Machine-learning estimates, not calculations

When a complex of Be replacing a Hf atom and a Ti atom occupying a Hf site in monoclinic HfO2 is calculated with ML-estimated HSE06, the binding energy (positive if they attract) (Be_Hf(-2) + Ti_Hf(-1) → Be_Hf–Ti_Hf(-3)) is -0.2 eV.
When the Pd_Si-Sn_Si pair in diamond cubic Si in Fd-3m is calculated with estimated HSE06, the charge-neutral pair binding energy is 0.24 eV.
When B on Al's site next to Hf on Al's site in α-Al2O3 is calculated with ML-estimated HSE06, the E_B (neutral) is 0.9 eV.